{"formula": "AlTl3In2PbCl10", "sg": "C2/m", "xc": "ML-r²SCAN+rVV10 shifted to the HSE06 gap", "refractive index at 589 nm": 2.11}
{"formula": "CaUCr2F12", "sg": "P-1", "xc": "ML-r²SCAN+U shifted to the HSE06 gap", "refractive index at 589 nm": 1.54}